These calculated values have been blurred a little, so none is exact

Diffusion of interstitial vanadium in bulk 2H-MoS2 (2+ charge state, unpaired electrons: 3) was studied in approximate DFT (r2SCAN) (remark: r2SCAN's barrier changed by -0.14 eV from the smaller supercell to the larger, so it may not be converged in the cell's size), where its migration barrier (within the (0 0 1) plane) equals 1.37 eV.
The N–Ta complex (NO–TaHf) in polar orthorhombic HfO2 (Pca2_1) was studied in approximate hybrid DFT (HSE06) (remark: some electrons of N_O–Ta_Hf(-4) may be the host's own; some electrons of Ta_Hf(-3) may be the host's own), where its binding energy (positive if they attract) (N_O(-1) + Ta_Hf(-3) → N_O–Ta_Hf(-4)) equals -0.22 eV.
The Sr–vacancy complex (SrLa–VO) in rhombohedral perovskite LaAlO3 was studied in approximate hybrid DFT (HSE06), where its binding energy (positive if they attract) (between neutral defects) equals 4.09 eV.
Within approximate DFT (r2SCAN), Ge migration by the vacancy mechanism in Ni (Fm-3m) (fcc, on Ni's site, paired with a vacancy of Ni) is found to have a migration barrier (in all three dimensions) of 1.61 eV.
The B–Li complex (B(Ga)–Li(i)) in wurtzite GaN (P6_3mc) was studied in approximate hybrid DFT (HSE06), where its binding energy (positive if they attract) (B_Ga(0) + Li_i(+1) → B_Ga–Li_i(+1)) equals 0.41 eV.
O vacancy in alpha-quartz SiO2 (P3221) was studied in approximate hybrid DFT (HSE06), where its transition level above valence band (0/-1) equals 7.91 eV.
Within approximate DFT (r2SCAN), diffusion of interstitial Pd in fluorite-type CaF2 (2+ charge state, unpaired electrons: 2) (remark: r2SCAN's barrier changed by -0.37 eV from the smaller supercell to the larger, so it may not be converged in the cell's size) is found to have a migration barrier (in all three dimensions) of 2.12 eV.
Within approximate hybrid DFT (HSE06), diffusion of interstitial Ni in zinc-blende GaAs (neutral charge state) is found to have a migration barrier (in all three dimensions) of 0.51 eV.
A Sn-vacancy complex (SnSi–VSi) in diamond cubic Si (Fd-3m) was studied in approximate hybrid DFT (HSE06), where its binding energy (positive if they attract) (Sn_Si(0) + v_Si(+1) → Sn_Si–v_Si(+1)) equals 1.43 eV.
Diffusion of interstitial In in 4H-SiC (1+ charge state) was studied in approximate DFT (r2SCAN), where its migration barrier (within the (0 0 1) plane) equals 3.33 eV.
Mg on Si's site next to Si on N's site in beta-Si3N4 (P63/m) was studied in approximate hybrid DFT (HSE06), where its binding energy (positive if they attract) (between neutral defects) equals 5.29 eV.
Within approximate hybrid DFT (HSE06), Si on La's site next to Zr on La's site in hexagonal La2O3 (P-3m1) is found to have a binding energy (positive if they attract) (Si_La(+1) + Zr_La(+1) → Si_La–Zr_La(+2)) of 0.25 eV.